Surrogate-model predictions

1. Ta2C(10-10) on Li2Se(110): ML-estimated r2SCAN+rVV10 (remark: this method failed a lab check: work of separation) work of separation 1.4 J/m²
2. NbGa3(101) on c-BN(110): ML-estimated r2SCAN+rVV10 (remark: this method failed a lab check: work of separation) work of separation 1.5 J/m²
3. YB6(110) on BaNb7O9(001): ML-estimated r2SCAN+rVV10 work of separation 1.6 J/m²
4. Fm-3m Au(110) on P21/m TaSe3(001): ML-estimated r2SCAN+rVV10 work of separation 1.1 J/m²
5. bcc W(110) on Ti2O(10-10): ML-estimated r2SCAN+rVV10 work of separation 5.3 J/m²
6. P63/mcm Ti5Si3(10-10) on P6/mmm TaB2(10-11): ML-estimated r2SCAN+rVV10 work of separation 4.1 J/m²
7. Fm-3m Co2MnAl(100) on Fdd2 Au2O3(110): ML-estimated r2SCAN+rVV10 (remark: this method failed a lab check: work of separation) work of separation 5.1 J/m²
8. N-terminated tungsten carbide-structured TaN(10−12) covered by Re(0001): ML-estimated r2SCAN+rVV10 (remark: this method has passed no lab check, and failed one on pairs that react) work of separation 3.1 J/m²
9. Zn(0001) on V-ended SrVO3(001) (cubic perovskite structure): ML-estimated r2SCAN+rVV10 (remark: this method has passed no lab check, and failed one on pairs that react) work of separation 0.8 J/m²
10. Pm-3n V3Si(110) on Cmcm ScSi(010): ML-estimated r2SCAN+rVV10 work of separation 3.3 J/m²
11. Be(0001) on NiF2(100): ML-estimated r2SCAN+rVV10 (remark: this method failed a lab check: work of separation) work of separation 0.7 J/m²
12. Ni2In3(10-10) on Ag3PSe4(110): ML-estimated r2SCAN+rVV10 (remark: this method failed a lab check: work of separation) work of separation 1.1 J/m²